Output of a DFT surrogate for known or invented materials (not calculations):

ML-r2SCAN meta-GGA gives BaLaAlTe4 in P21/m a Young's modulus of 34.5 GPa.
ML-r2SCAN meta-GGA gives Mg7YO7 in P4/mmm, #123 a Young's modulus of 235 GPa.